formula, space group, functional, refractive index at a wavelength of 589 nm
triclinic Cs6In2Pd3Pt2F24, P-1, ML-r2SCAN shifted to the HSE06 gap, 1.6
NaFe3O2(PO4)2, P1, ML-r2SCAN shifted to the HSE06 gap, 1.9
monoclinic RaZnGe2F10, Pm, ML-r2SCAN shifted to the HSE06 gap, 1.6
rhombohedral potassium hexafluoroantimonate, R-3, ML-r2SCAN shifted to the HSE06 gap, 1.4
Cs2CdZnP2, Ibam, ML-r2SCAN+rVV10 shifted to the HSE06 gap, 3.2
Rb2Ca3I8, C2/m, ML-r2SCAN+rVV10 shifted to the HSE06 gap, 1.8
orthorhombic K2MnO2, Ibam, ML-r2SCAN+rVV10 shifted to the HSE06 gap, 1.8
tetragonal Li3TaSe4, I-42m, ML-r2SCAN+rVV10 shifted to the HSE06 gap, 2.3
rhombohedral Fr6Na5Al9Pd2F44, R-3m, ML-r2SCAN shifted to the HSE06 gap + SOC, 1.5
tetragonal Mg30AlVO32, P4/mmm, ML-r2SCAN+U shifted to the HSE06 gap, 1.7
monoclinic AgGa2S3F, P2_1/m, ML-r2SCAN shifted to the HSE06 gap, 2.3
orthorhombic AgCd2PSe4, Pmn2_1, ML-r2SCAN shifted to the HSE06 gap, 3.1
triclinic calcium fluoride, P-1, ML-r2SCAN shifted to the HSE06 gap, 1.5
RaZn4F10, I4/mmm, ML-r2SCAN shifted to the HSE06 gap, 1.5
triclinic C17H17BrINO3, P-1, ML-r2SCAN+rVV10 shifted to the HSE06 gap, 1.8
Na3AmF8, I4/mmm, ML-r2SCAN shifted to the HSE06 gap, 1.7